Surrogate-model predictions

1. α-quartz SiO₂, yttrium–sulfur complex (Y_Si–S_O): estimated HSE06 binding energy (positive if they attract) (S_O(0) + Y_Si(0) → S_O–Y_Si(0)) 2.06 eV
2. monoclinic HfO2 [P21/c], P on O's site next to Sc on Hf's site: surrogate HSE06 binding energy (positive if they attract) (between neutral defects) 2.63 eV
3. wurtzite GaN [P63mc], Se on N's site next to Sr on Ga's site: ML-HSE06 binding energy (positive if they attract) (between neutral defects) 2.94 eV
4. wurtzite BeO [P6₃mc], magnesium–lanthanum complex (Mg_Be–La_Be): surrogate HSE06 binding energy (positive if they attract) (La_Be(+1) + Mg_Be(+1) → La_Be–Mg_Be(+2)) 0.24 eV
5. beta-Si₃N₄ [P6₃/m], vacancy–tin complex (V_N–Sn_Si): estimated HSE06 binding energy (positive if they attract) (Sn_Si(0) + v_N(0) → Sn_Si–v_N(0)) 1.97 eV
6. rutile (TiO₂), silicon–beryllium complex (Si_Ti–Be_Ti): ML-HSE06 binding energy (positive if they attract) (Be_Ti(0) + Si_Ti(0) → Be_Ti–Si_Ti(0)) 0.39 eV
7. 4H-SiC, magnesium–fluorine complex (Mg_Si–F_C): surrogate HSE06 binding energy (positive if they attract) (F_C(+3) + Mg_Si(-2) → F_C–Mg_Si(+1)) 4.32 eV
8. CuAu-I ordered In₀.₅Ga₀.₅As, sodium–hafnium complex (Na_Ga–Hf_Ga), alloy in an ordered configuration: ML-predicted HSE06 binding energy (positive if they attract) (between neutral defects) 0.93 eV
9. h-BN, chlorine–aluminum complex (Clᵢ–Al_B): surrogate HSE06 binding energy (positive if they attract) (between neutral defects) 0.92 eV
10. CaF2 [Fm-3m], F on Ca's site next to interstitial Cl: estimated HSE06 binding energy (positive if they attract) (F_Ca(-1) + Cl_i(-1) → F_Ca–Cl_i(-2)) 1.73 eV
11. tetragonal rutile SnO₂, magnesium–gallium complex (Mg_Sn–Ga_Sn): ML-HSE06 binding energy (positive if they attract) (Fermi level at the valence band's top) 0.64 eV
12. zinc-blende GaAs, titanium–carbon complex (Ti_Ga–C_Ga): surrogate HSE06 binding energy (positive if they attract) (C_Ga(+1) + Ti_Ga(0) → C_Ga–Ti_Ga(+1)) 0.14 eV
13. ZrSiO₄ [I4₁/amd], lanthanum–potassium complex (La_Zr–K_Si): ML-predicted HSE06 binding energy (positive if they attract) (between neutral defects) 1.74 eV
14. cubic BAs [F-43m], Ga on B's site next to I on As's site: ML-estimated HSE06 binding energy (positive if they attract) (Ga_B(0) + I_As(+2) → Ga_B–I_As(+2)) 0.1 eV
15. Si2N2O [Cmc21], Na on Si's site next to S on O's site: ML-HSE06 binding energy (positive if they attract) (Na_Si(-3) + S_O(0) → Na_Si–S_O(-3)) 0.78 eV
16. hexagonal La₂O₃, copper–lanthanum complex (Cuᵢ–La_O): estimated HSE06 binding energy (positive if they attract) (between neutral defects) 2.01 eV
17. beta-Ga₂O₃ [C2/m], antimony–germanium complex (Sb_Ga–Ge_Ga): ML-estimated HSE06 binding energy (positive if they attract) (Fermi level at the conduction band's bottom) 0.06 eV
18. 2H-AlN, boron–arsenic complex (B_Al–As_N): ML-HSE06 binding energy (positive if they attract) (between neutral defects) 1.19 eV
19. diamond cubic Si [Fd-3m], oxygen–iron complex (Oᵢ–Feᵢ): ML-HSE06 binding energy (positive if they attract) (between neutral defects) 0.43 eV
20. 2H-MoS2 [P63/mmc], B on Mo's site next to Hf on Mo's site: ML-HSE06 binding energy (positive if they attract) (B_Mo(-1) + Hf_Mo(-2) → B_Mo–Hf_Mo(-3)) -0.2 eV
21. monoclinic ZrO2 [P21/c], Sn on Zr's site next to interstitial Ni: ML-estimated HSE06 binding energy (positive if they attract) (Fermi level at the conduction band's bottom) 0.27 eV
22. diamond-cubic Ge [Fd-3m], vanadium at an interstitial site neighboring carbon on a lattice site: estimated HSE06 binding energy (positive if they attract) (C_Ge(0) + vanadium_i(+2) → C_Ge–vanadium_i(+2)) 0.14 eV
23. rutile GeO₂, silicon–nickel complex (Si_Ge–Ni_Ge): ML-estimated HSE06 binding energy (positive if they attract) (Fermi level at mid-gap) 0.09 eV
24. InGaZnO4 [P2/m], Br on O's site next to Zn on Ga's site, an ordered alloy: estimated HSE06 binding energy (positive if they attract) (Br_O(+2) + Zn_Ga(0) → Br_O–Zn_Ga(+2)) 1.29 eV